Machine-learning estimates, not calculations

compound & space group & system & method & remark & result \\
\hline
zincblende SiGe & - & substitutional B impurity at the Ge site paired with a substitutional Ag impurity at the Ge site, an ordered alloy & estimated HSE06 & - & binding energy Eb (> 0 is attractive) for neutral pair from neutral constituents 0.43 eV \\
beta-Ga2O3 & C2/m & vacancy of O next to interstitial Ga & ML-HSE06 & shallow levels aren't counted & ε(+5/+3) − Ev 1.47 eV \\
zincblende GaAs & - & interstitial Cr atom paired with a substitutional Si impurity at the As site & ML-HSE06 & shallow levels aren't counted & ε(+1/0) − Ev 0.52 eV \\
TiN & Fm-3m & B migration by the vacancy mechanism, rock-salt, on Ti's site, paired with a vacancy of Ti & ML-estimated r2SCAN & - & migration barrier 2.96 eV \\
rhombohedral LaAlO3 & R-3c & Cd on La's site next to Si on La's site & ML-predicted HSE06 & shallow levels aren't counted & ε(+3/+2) − Ev 0 eV \\
rocksalt MgO & - & migration of the C interstitial, -2 charge state & ML-predicted r2SCAN & - & migration barrier 2.1 eV \\
monoclinic ZrO2 & P2_1/c, monoclinic & substitutional Ti impurity at the Zr site paired with a substitutional Ta impurity at the Zr site & estimated HSE06 & - & binding energy Eb (> 0 is attractive) for neutral pair from neutral constituents 1.14 eV \\
wurtzite GaN & - & Vac_Ga-mediated Mo_Ga diffusion, neutral & estimated r2SCAN & - & migration barrier 2.82 eV \\
zincblende InP & F-43m, cubic & In vacancy defect paired with a substitutional Ag impurity at the In site & estimated HSE06 & shallow levels aren't counted & ε(0/-1) − Ev 0.52 eV \\
anatase TiO2 & I41/amd & P on O's site next to a vacancy of O & surrogate HSE06 & - & binding energy Eb (> 0 is attractive) for neutral pair from neutral constituents 1.76 eV \\
4H-SiC & P63mc & interstitial C next to interstitial Li & estimated HSE06 & shallow levels aren't counted & Ec − ε(+3/+2) 2.93 eV \\
GaP & F-43m & Sb migration by the interstitial mechanism, zinc-blende, charge -1 & ML-HSE06 & - & migration barrier 0.9 eV \\
β-Si3N4 & - & substitutional Sn impurity at the Si site paired with a substitutional B impurity at the Si site & ML-predicted HSE06 & shallow levels aren't counted & ε(0/-1) − Ev 0.9 eV \\
α-quartz SiO2 & - & interstitial Cr atom paired with a substitutional Mg impurity at the Si site & ML-predicted HSE06 & shallow levels aren't counted & ε(0/-1) − Ev 3.75 eV \\
cubic CdTe & - & substitutional S impurity at the Te site paired with a substitutional Ga impurity at the Cd site & surrogate HSE06 & - & binding energy Eb (> 0 is attractive) for (Ga_Cd–S_Te)^{+1} formed from Ga_Cd^{+1} + S_Te^{0} 0.01 eV \\
2H-AlN & - & interstitial Be atom paired with a substitutional Li impurity at the Al site & ML-estimated HSE06 & - & binding energy Eb (> 0 is attractive) for (Li_Al–Be_i)^{+1} formed from Li_Al^{-1} + Be_i^{+2} 2.78 eV \\
monoclinic HfO2 & P21/c & vacancy of Hf next to a vacancy of Hf & ML-predicted HSE06 & - & binding energy Eb (> 0 is attractive) for n-type limit, EF = Ec -1.76 eV \\
Si2N2O & Cmc2_1, orthorhombic & interstitial Cu atom paired with a Si vacancy defect & ML-estimated HSE06 & shallow levels aren't counted & ε(-2/-3) − Ev 4.17 eV \\
zincblende ZnS & - & Vac_Zn-mediated Ta_Zn diffusion, neutral & ML-r2SCAN & - & migration barrier 1.7 eV \\
BN & F-43m & Ga on B's site next to Mg on B's site & surrogate HSE06 & shallow levels aren't counted & ε(0/-1) − Ev 1.04 eV \\
corundum (Al2O3) & - & substitutional Si impurity at the Al site paired with a substitutional Nb impurity at the Al site & ML-estimated HSE06 & - & binding energy Eb (> 0 is attractive) for neutral pair from neutral constituents 1.48 eV \\
wurtzite ZnO & P6_3mc, hexagonal & Zn self-interstitial paired with a substitutional Cl impurity at the O site & ML-HSE06 & - & binding energy Eb (> 0 is attractive) for (Cl_O–Zn_i)^{+3} formed from Cl_O^{+1} + Zn_i^{+2} -1.07 eV \\
hexagonal La2O3 & P-3m1 & Ti on La's site next to a vacancy of La & ML-estimated HSE06 & - & binding energy Eb (> 0 is attractive) for neutral pair from neutral constituents 3.51 eV \\
bromellite (BeO) & - & interstitial Cr atom paired with a Be vacancy defect & ML-estimated HSE06 & shallow levels aren't counted & ε(-2/-4) − Ev 9.5 eV \\
bulk 2H-WS2 & - & migration of the Zr interstitial, +2 charge state & ML-estimated HSE06 & - & migration barrier 1.6 eV \\
Sc2O3 & Ia-3 & Mo migration by the interstitial mechanism, bixbyite, charge +4 & surrogate r2SCAN & - & migration barrier 2.18 eV \\
argutite (GeO2) & - & Ge vacancy defect paired with a substitutional Te impurity at the O site & ML-HSE06 & - & binding energy Eb (> 0 is attractive) for n-type limit, EF = Ec 2.05 eV \\
hafnium zirconium oxide (HfZrO4) & Pc, monoclinic & interstitial Be atom paired with a substitutional P impurity at the O site, an ordered alloy & surrogate HSE06 & - & binding energy Eb (> 0 is attractive) for EF = Ev + Eg/2 0.99 eV \\
hafnon (HfSiO4) & - & Hf vacancy defect paired with a substitutional W impurity at the Hf site & estimated HSE06 & - & binding energy Eb (> 0 is attractive) for n-type limit, EF = Ec -3.21 eV \\
SrTiO3 & I4/mcm & Al migration by the interstitial mechanism, tetragonal, charge +3 & ML-predicted HSE06 & - & migration barrier 0.93 eV \\
bixbyite In2O3 & Ia-3, cubic & substitutional Zn impurity at the In site paired with a substitutional Be impurity at the In site & estimated HSE06 & shallow levels aren't counted & ε(+1/0) − Ev 0.89 eV \\
orthorhombic YF3 & - & migration of the Ge interstitial, neutral & ML-r2SCAN & - & migration barrier 0.63 eV \\